ML estimates for materials that may not exist (not simulated directly):

When CoNiCu2 (space group P4mm) is calculated with ML-r2SCAN, the Drude plasma energy ħΩ_p is 6.4 eV.

When Ge on Mg's site in MgGeSb2 (space group I-42d) is calculated with ML-DD-RSH-CAM (remark: further charges may be stable), the ε(0/+) − Ev is 0.6 eV.

When a solid solution of fluorine in palladium at a temperature of 550 K is calculated with ML-r2SCAN, the free energy of grain boundary segregation is -0.7 eV.

When Pt₂Ba₂Si (space group P2₁/c, #14) is calculated with ML-r2SCAN, the modulus of rigidity (G) is 20 GPa.

We ran ML-r2SCAN on the (101) facet of Nb₃RbS₈ (space group Ibam, #72) (from the bulk band edges) and found that its VBM depth below vacuum is 5.3 eV.

When Be in Co at 550 K is calculated with ML-r2SCAN, the free energy of grain boundary segregation is -0.3 eV.

We ran ML-r2SCAN+rVV10 with HSE06 band edges on Rh(001) on SrF2(111) (fluorite structure) and found that its barrier height ΦBn is 3.8 eV.

When Mn₄Mg₈Hf₃SiO₂₄ (space group R3, #146) is calculated with ML-r2SCAN, the modulus of rigidity (G) is 107 GPa.

We ran ML-r2SCAN+rVV10 on the single-layer MoSi₂N₄/palladium(111) interface and found that its unrelaxed work of separation W_sep is 0.6 J/m2.

When the R3̄c chromia(011̄2)/R3̄ zinc hexafluorostannate (011̄2) interface is calculated with ML-r2SCAN+rVV10 (remark: this method failed a lab check), the work of separation is 1.4 J/m2.

We ran ML-r2SCAN on amorphous Fe70B13Nb9Ti8 (remark: a learned potential made the glass) and found that its formation energy per atom (E_form) is 0.0 eV per atom.

When ZnScGaS4 (space group I-4) (at 300 K) is calculated with ML-r2SCAN+rVV10, the lattice contribution to thermal conductivity in the isotopically pure limit is 4 W/m-K.